# Approximate values from a learned model for known or invented materials (not simulated directly)

C22H26CoF6P6O2Si (P-1, No. 2) by ML-r²SCAN+rVV10 → VB1–VB2 splitting in the spin channel of the VBM 0.23 eV